Rough figures, taken from calculations and perturbed at random

| compound | symmetry | case | method | remark | result |
|---|---|---|---|---|---|
| 4H-SiC | - | vanadium replacing Si adjacent to a C vacancy defect | approximate HSE06 | - | transition level below conduction band (0/-1) 1.65 eV |
| zinc-blende InP | F-43m | Cd on In's site next to a vacancy of P | approximate HSE06 | at or just beyond a band edge in HSE06 | transition level below conduction band (0/-1) 0.09 eV |
| monoclinic HfO2 | P21/c | Nb on Hf's site next to interstitial N | approximate HSE06 | Nb_Hf–N_i(-3) can rearrange into a lower defect; Nb_Hf–N_i can rearrange into a lower defect | transition level below conduction band (-3/-4) 0.95 eV |
| HfZrO4 | Pc | F on O's site next to N on O's site, an ordered alloy | approximate HSE06 | - | transition level below conduction band (+4/+2) 4.03 eV |
| hexagonal La₂O₃ | P-3m1 | N–Sr complex (N_{O}–Sr_{La}) | approximate HSE06 | the host may rearrange around N_O–Sr_La(+2) | transition level below conduction band (+3/+2) 3.59 eV |
| ZB GaAs | - | Cu–Sn complex (Cu_{Ga}–Sn_{Ga}) | approximate HSE06 | at or just beyond a band edge in HSE06 | transition level below conduction band (+1/0) 1.11 eV |
| theta-Al₂O₃ | C2/m | Hf–vacancy complex (Hf_{Al}–Vac_{Al}) | approximate HSE06 | - | transition level below conduction band (0/-1) 4.87 eV |
| α-quartz SiO2 | P3221 | Si vacancy | approximate HSE06 | the host may rearrange around v_Si(-2) | transition level below conduction band (0/-2) 3.31 eV |
| InGaZnO4 | P2/m | vacancy of Zn next to a vacancy of Zn, an ordered alloy | approximate HSE06 | v_Zn–v_Zn can rearrange into a lower defect | transition level below conduction band (-1/-3) 1.48 eV |
| rutile GeO₂ | P4₂/mnm | Sb–vacancy complex (Sb_{Ge}–Vac_{Ge}) | approximate HSE06 | the host may rearrange around Sb_Ge–v_Ge(+3); a lower state of Sb_Ge–v_Ge(+3) may be missing; the host may rearrange around Sb_Ge–v_Ge(+1) | transition level below conduction band (+3/+1) 3.35 eV |
| BN | F-43m | vacancy of B next to a vacancy of N | approximate HSE06 | - | transition level below conduction band (-1/-2) 3.42 eV |
| beta-Si₃N₄ | - | B–vacancy complex (B_{Si}–Vac_{N}) | approximate HSE06 | - | transition level below conduction band (+2/0) 4.16 eV |